Compound; Symmetry; Theory; Remark; Estimated band gap [eV]
CoZr3O7; No. 63; ML-HSE06; -; 3.86
N7H8O5; No. 15; ML-HSE06; -; 3.27
ScTcGa; Imma; ML-HSE06; -; 0.00
VMn3S6; No. 1; ML-HSE06; -; 0.31
ZrInAgSe4; No. 74; ML-HSE06; -; 0.80
Mg2Y3CaLi3S9; No. 158; ML-HSE06; -; 2.99
Ag2AlBTe2S2; No. 82; ML-DD-r²SCANH with spin-orbit coupling; -; 2.39
Cu2Mn3LiCs3Te6; No. 14; ML-DD-r²SCANH with spin-orbit coupling; -; 2.35
Ce2LiNa3Se6; No. 12; ML-HSE06; -; 1.95
TiAl2Ba3O9; No. 164; ML-HSE06; -; 0.00
Rh4RuCo; No. 47; ML-HSE06; -; 0.00
TaAlSr2O6; No. 225; ML-G0W0 with spin-orbit coupling; -; 5.93
WTaTiBi5O15; No. 9; ML-HSE06; -; 3.54
Si3VSbTe5; No. 11; ML-HSE06+D3; -; 0.17
C4H24B2MgN4; No. 18; ML-HSE06; -; 7.02
ZrMnTeO6; P-31c; ML-HSE06; -; 3.58
Nd5Cu5O13; P2/m; ML-HSE06; 4f levels left out; 0.13
HgCu2SiTe4; No. 121; ML-HSE06; -; 0.88
Ir2Bi2Cd3MgO12; No. 65; ML-HSE06; -; 0.32
IrNi3O5; No. 15; ML-HSE06; -; 0.98
ordered Sc0.25Al0.75N; No. 38; ML-DD-RSH-CAM; -; 4.97
NaKSeO3; No. 164; ML-HSE06; -; 5.69
CoGe2Si4As3; No. 44; ML-HSE06; -; 0.68
Sn3Cs2Ge2Sb2Te4O6; No. 1; ML-HSE06; -; 1.34
RbInSe2; R-3m; ML-HSE06; -; 2.01
C10H11BrO; No. 4; ML-HSE06; -; 4.46
Ti5PdTe10; No. 2; ML-HSE06; -; 0.00
RbTlHfSe3; P21/m; ML-HSE06; -; 1.57
N16S17; No. 1; ML-DD-RSH-CAM with spin-orbit coupling; -; 3.50
C10H16O4; No. 2; ML-HSE06; -; 6.37
AlCs2HF4; No. 62; ML-HSE06; -; 6.97
Ba3Ga3Ge2TaO14; No. 150; ML-evGW0; -; 6.30